Estimates, from a fitted model

Columns: ML-estimated band-gap energy [eV]; ML-estimated volume per atom [Å³]; ML-estimated modulus of compression [gigapascals]
yttrium molybdenum nitride (YMoN3) = 1.75 13.8 90
strontium scandium molybdenum oxide (Sr3Sc2MoO9) = 2.86 12.9 150
La2Ti2GeS9 = 1.58 22 53
CsEuTiS4 = 1.44 27 29
Ta0.5Ir0.5N1.3O0.7 = 1.21 11.6 200
Cs1.4Tl0.6ZnGe3Se8 (P2_12_12_1) = 2.15 30 20
CsAg1.5Cu0.5TeS6 = 1.79 26 22
SrTi2P2O10 = 3.28 12.4 90
barium strontium silicide (Ba0.49Sr0.51Si2) (Pnma) = 1.33 27 35
Al4Se3S = 2.47 23 32
EuS0.92O0.08 = 1.59 26 61
Er0.5Tm0.5Cu2Se2 = 1.35 19.6 69
titanium tin oxide (Ti0.04Sn0.96O2) = 3.90 11.8 210
cesium barium sulfide (Cs6BaS4) = 3.33 39 17
indium bismuth sulfide (In1.5Bi0.5S3) = 1.57 23 39
Cu2Sn0.48Si0.52S3 (Cc) = 1.49 18.8 78
Li2Mo2O7 = 3.54 12.9 40
InH5CI2.51Br0.49N2 = 2.25 19.9 11
beryllium phosphide (Be3P2) (Ia-3) = 1.51 12.7 100
Fe(NO3)3 = 3.02 13.4 23
rubidium cesium palladium bromide (Rb1.8Cs0.2PdBr6) = 1.55 32 14
Rb1.8K0.2Cd2S3O12 = 5.28 14.7 36
Li2SiHgSe4 (I-42m) = 2.09 24 41
bismuth lead oxide (Bi2Pb2O7) = 1.81 14.5 130
N1.9Ge0.1 = 6.20 17.7 5.8
AuSi3Se3 = 1.51 24 33
sodium silver titanium sulfide (NaAg3TiS4) = 1.98 23 39
NaIn3Se4.75S0.25 = 2.21 28 28
Al0.15B0.85As = 1.78 14.9 130
Sr2Zn(BO3)2 = 5.51 11.7 90
HfZr0.9Pb0.1Ti2O8 = 3.39 11.1 170
Sr3Cr2O5Cl2 = 2.50 15.3 90